Surrogate-model predictions

[surrogate r2SCAN+rVV10] tetragonal BaCu2O2 (112) grown on trigonal CaMg2As2 (10-11): work of separation = 0.94 J/m²